A fitted model's guesses for real and hypothetical materials (not calculations)

When P63/mmc Ta2GaC(0001) on Pna21 BeSiN2(100) is calculated with ML-r2SCAN+rVV10 with HSE06 band edges (remark: this method failed a lab check), the electron Schottky barrier is 3.1 eV.
We ran ML-r2SCAN+rVV10 with HSE06 band edges on Pbcn Mo2C(010) on P63/mmc LiO(10-10) (remark: this method failed a lab check) and found that its electron Schottky barrier is 2.3 eV.